# Estimates from a network trained on simulations for possibly hypothetical materials

Calculations on the Ti-Mg-Al compound TiMg11Al (C2/m, monoclinic) with ML-r2SCAN yield an ε2^inter(5 eV) of 1.50.
With ML-r2SCAN, we obtain for LaPtAlIr (P4/nmm) an ε2^inter(5 eV) of 7.66.
Calculations on Ta2Cr8BC3 (Cmmm, orthorhombic) with ML-r2SCAN yield an ε2^inter(5 eV) of 11.9.
With ML-r2SCAN, we obtain for lanthanum rhodium tin silicide (La2Rh4Sn3Si) (P-4m2, tetragonal) an ε2^inter(5 eV) of 7.61.
With ML-r2SCAN, we obtain for Ti8MnAl2Fe4Co6 (Imm2, orthorhombic) an ε2^inter(5 eV) of 9.7.
Calculations on silver manganese antimonide (Ag3MnSb) (P2_1/m, monoclinic) with ML-r2SCAN yield an ε2^inter(5 eV) of 5.56.
Calculations on scandium iridium palladium oxide (Sc4Ir2PdO) (R-3m, rhombohedral) with ML-r2SCAN yield an ε2^inter(5 eV) of 12.3.
Calculations on the Ho-Hg compound HoHg2 (P6/mmm, hexagonal) with ML-r2SCAN yield an ε2^inter(5 eV) of 6.62.
Calculations on the Cu-Ag compound Cu4Ag (C2/m, monoclinic) with ML-r2SCAN yield an ε2^inter(5 eV) of 5.40.
With ML-r2SCAN, we obtain for GaInO (R-3m) an ε2^inter(5 eV) of 4.14.
Calculations on SmIr2 (Fd-3m) with ML-r2SCAN yield an ε2^inter(5 eV) of 8.13.
With ML-r2SCAN, we obtain for the Mg-Ga-Sn compound Mg6GaSn2 (Immm, orthorhombic) an ε2^inter(5 eV) of 3.36.
With ML-r2SCAN, we obtain for Zr4Pt7Si6 (Im-3m) an ε2^inter(5 eV) of 11.3.
With ML-r2SCAN, we obtain for the Ta-Zn-Au compound TaZn4Au (C2/m, monoclinic) an ε2^inter(5 eV) of 9.8.
Calculations on yttrium palladium silver arsenide (YPdAg2As) (I-4m2, tetragonal) with ML-r2SCAN yield an ε2^inter(5 eV) of 6.69.
With ML-r2SCAN+rVV10, we obtain for the Ba-Ni-Bi compound Ba2Ni2Bi (P4/mbm, tetragonal) an ε2^inter(5 eV) of 5.11.
Calculations on La3Sc4TiAl5Zn3 (C2/m, monoclinic) with ML-r2SCAN yield an ε2^inter(5 eV) of 7.04.
Calculations on the Ca-Pd-Ga compound CaPd4Ga3 (R-3m, rhombohedral) with ML-r2SCAN yield an ε2^inter(5 eV) of 5.67.
With ML-r2SCAN, we obtain for the Ba-Mg-Al compound BaMg3Al2 (Immm, orthorhombic) an ε2^inter(5 eV) of 2.38.
Calculations on the Ba-Pd-In compound Ba4Pd3In (Pmm2, orthorhombic) with ML-r2SCAN yield an ε2^inter(5 eV) of 3.58.
Calculations on calcium nickel silicide (Ca3Ni4Si4) (I-43m, cubic) with ML-r2SCAN yield an ε2^inter(5 eV) of 6.74.
Calculations on Y4Al2SeAs (P2/m, monoclinic) with ML-r2SCAN+rVV10 yield an ε2^inter(5 eV) of 7.60.
Calculations on lanthanum scandium iridium antimonide (La2ScIr4Sb3) (P-4m2, tetragonal) with ML-r2SCAN yield an ε2^inter(5 eV) of 10.1.
With ML-r2SCAN, we obtain for CaPt4Cu2Ga (R-3m) an ε2^inter(5 eV) of 5.73.
Calculations on LaIn2AuGe (Cmc21) with ML-r2SCAN yield an ε2^inter(5 eV) of 6.22.
With ML-r2SCAN, we obtain for indium thorium sulfide (InTh4S3) (Pm-3m, cubic) an ε2^inter(5 eV) of 5.73.
Calculations on the Cd-Cu-Sn compound CdCuSn2 (P2_1/m, monoclinic) with ML-r2SCAN yield an ε2^inter(5 eV) of 3.58.
With ML-r2SCAN, we obtain for the Y-Mg-Ga compound YMgGa4 (C2/m, monoclinic) an ε2^inter(5 eV) of 5.72.
With ML-r2SCAN, we obtain for HfRuGa2 (P21/m) an ε2^inter(5 eV) of 11.6.
Calculations on the Ti-Zn-Ga compound Ti12ZnGa3 (P4/mmm, tetragonal) with ML-r2SCAN yield an ε2^inter(5 eV) of 6.68.
Calculations on the Ca-Mg-Ni compound CaMg4Ni4 (P4_2/n, tetragonal) with ML-r2SCAN yield an ε2^inter(5 eV) of 3.54.
Calculations on TiRu4Ga5 (P4/nmm) with ML-r2SCAN yield an ε2^inter(5 eV) of 8.32.